ML-r2SCAN predicts that orthorhombic Ti₅U₁₅Si₆Ge₄Te₁₀ (Imm2, #44) has an unscreened plasma frequency of 1.06 eV.
ML-r2SCAN gives monoclinic Os₃Ga₃AlBe (C2/m, #12) a plasma energy ħω_p (r2SCAN) of 2.63 eV.
ML-r²SCAN+rVV10 gives BaIn2As (P4mm) an unscreened plasma frequency of 3.24 eV.
ML-r2SCAN predicts that K2LiMnP2 (Ibam) has an unscreened plasma frequency of 1.51 eV.
ML-r2SCAN gives trigonal ZnMgAsO₆ (P3̄1c, #163) an unscreened plasma frequency of 1.54 eV.
ML-r2SCAN gives tetragonal Ga₄LiPd (I4/mcm, #140) an unscreened plasma frequency of 5.69 eV.
ML-r²SCAN+rVV10 predicts that Y6BiTe5 (C2/m) has an unscreened plasma frequency of 4.29 eV.
ML-r2SCAN predicts that tetragonal HoMn₂Cu₆SiBi₂ (P4/mmm, #123) has an unscreened plasma frequency of 3.72 eV.
ML-r2SCAN predicts that orthorhombic SnCu₂ (Imm2, #44) has an unscreened plasma frequency of 7.22 eV.
ML-r2SCAN predicts that hexagonal Co₂LaN₃ (P6̄m2, #187) has an unscreened plasma frequency of 2.49 eV.
ML-r2SCAN gives orthorhombic PdZrTe (Pnma, #62) an unscreened plasma frequency of 1.03 eV.
ML-r2SCAN predicts that triclinic RuAu₅Ag₄ (P1̄, #2) has an unscreened plasma frequency of 4.66 eV.
ML-r2SCAN predicts that orthorhombic Rh₃Mg₂Pa (Cmmm, #65) has an unscreened plasma frequency of 3.20 eV.
ML-r2SCAN gives tetragonal GaMnHf₂ (P4/mmm, #123) an unscreened plasma frequency of 2.75 eV.
ML-r2SCAN gives hexagonal Ru₆ScAs₄ (P6̄m2, #187) an unscreened plasma frequency of 2.85 eV.
ML-r2SCAN gives tetragonal Al₂Zn₂La (I4/mmm, #139) an unscreened plasma frequency of 4.79 eV.
ML-r2SCAN predicts that rhombohedral YGe₄Ti₂Al (R3̄m, #166) has an unscreened plasma frequency of 3.16 eV.
ML-r2SCAN predicts that cubic Mg₃Dy (Fm3̄m, #225) has an unscreened plasma frequency of 4.71 eV.
ML-r2SCAN predicts that monoclinic Rh₃Pt₂CuCo₁₂Y₆ (Cm, #8) has an unscreened plasma frequency of 2.48 eV.
ML-r2SCAN gives MgPdZn2Ga (Cmcm) an unscreened plasma frequency of 6.12 eV.
ML-r2SCAN gives TmPdAl (Pnma) an unscreened plasma frequency of 3.71 eV.
ML-r²SCAN+rVV10 gives orthorhombic Bi₆CuGa₂Ba₃ (Ama2, #40) an unscreened plasma frequency of 3.29 eV.
ML-r2SCAN predicts that orthorhombic V₈Nb₂Ti₃Hf₃ (Fdd2, #43) has an unscreened plasma frequency of 1.86 eV.
ML-r2SCAN gives Th2Co2Sn (Cmmm) an unscreened plasma frequency of 3.19 eV.
ML-r²SCAN, from the Fermi surface predicts that MgIn4 (R-3m) has a mean free-carrier plasma frequency ωpl of 8.94 eV.
ML-r2SCAN gives tetragonal Sn₃AuTe₂ (I4/mmm, #139) an unscreened plasma frequency of 5.49 eV.
ML-r2SCAN gives Ta3Mn8Zn (P3m1) an unscreened plasma frequency of 1.38 eV.
ML-r2SCAN predicts that orthorhombic SnFe₂P (Pmmn, #59) has an unscreened plasma frequency of 2.88 eV.
ML-r2SCAN predicts that rhombohedral Co₃₀Zn₃V₂C₁₀ (R3m, #160) has an unscreened plasma frequency of 1.77 eV.
ML-r2SCAN predicts that orthorhombic CuIr₂Zr₃ (Cmmm, #65) has an unscreened plasma frequency of 4.36 eV.
ML-r2SCAN predicts that orthorhombic MnMoSi₃ (Cmcm, #63) has an unscreened plasma frequency of 2.32 eV.
ML-r2SCAN predicts that tetragonal GaPtSm (I4₁md, #109) has an unscreened plasma frequency of 3.65 eV.